Estimated by a model fitted to DFT

According to estimated HSE06, a substitutional S atom adjacent to interstitial vanadium in Ge-I has a binding energy (positive if they attract) (S_Ge(0) + vanadium_i(+1) → S_Ge–vanadium_i(+1)) of 1.37 eV.